{"compound": "triclinic Sc7Ti4Rh12", "space_group": "P-1", "method": "ML-DFT (PBEsol)", "DOS(EF) [per eV per atom]": 0.63}
{"compound": "Cu2UTe3", "space_group": "C2/m", "method": "ML-rev-vdW-DF2", "DOS(EF) [per eV per atom]": 0.395}
{"compound": "trigonal LiMnTeS6", "space_group": "P312", "method": "ML-r2SCAN meta-GGA", "DOS(EF) [per eV per atom]": 0.278}
{"compound": "cubic IrTaMn4", "space_group": "F-43m", "method": "ML-r2SCAN meta-GGA", "DOS(EF) [per eV per atom]": 0.63}